A machine-learned model estimated all of the following values to approximate the stated functional; they are not calculations or measurements. Some random noise has been added.

What does estimated DFT-r2SCAN give for the relaxed film-substrate work of separation of scandium(0001) in contact with disilicon dinitride oxide (110) across an interface containing 8.9e14 atoms/cm² of oxygen (remark: not checked against measurements)? about 2.1 J m-2.
The estimated r²SCAN+rVV10 work of adhesion (energy per area to part the interface into relaxed surfaces, leaving the impurity where the energy is lower) for the gold(111)/C49-type titanium disilicide (111) junction incorporating sulfur at 1 monolayer coverage (remark: this method has passed no lab check, and failed one on pairs that react) is 0.9 J m-2.
Q: What is the estimated DFT-r2SCAN relaxed separation energy per unit area for gold(111) in contact with lanthanum gallate (010) across an interface containing 0.24 ML of nitrogen (remark: not checked against measurements)? A: 1.13 J m-2.
Method: estimated r²SCAN+rVV10; property: relaxed separation work; structure: a film of gold(111) on barium tungstate (001) with carbon impurities at 4.2e14 cm⁻² at the interface (remark: this method failed a lab check: a work of adhesion's change between two substrates); value: 0.78 J m-2.
For an interface holding nitrogen at a dose of 1.3e15 cm^-2 between iridium(111) and ruthenium dioxide (110) (remark: not checked against measurements), we find the estimated DFT-r2SCAN relaxed film-substrate work of separation to be 0.1 J m-2.
According to estimated r²SCAN+rVV10, the impurity-modified work of separation for the thallium(0001)/O-terminated PtCoO2(0001) interface after the addition of 12.4 magnesium atoms per square nanometre (remark: this method has passed no lab check, and failed one on pairs that react) equals 1.9 J m-2.
Estimated r²SCAN+rVV10 | palladium(111) on disilicon dinitride oxide (110) with 3.0e14 sulfur atoms per square centimetre between them (remark: this method failed its lab check) | separation energy per unit area (after relaxation, impurity kept on the side that minimizes the energy) | about 0.90 J m-2
The estimated r²SCAN+rVV10 number for the work of separation of silver(111)/Mo-terminated dimolybdenum boride (001) with 9.8e14 nitrogen atoms per square centimetre between film and substrate (remark: this method has passed no lab check, and failed one on pairs that react) is 1.4 J m-2.
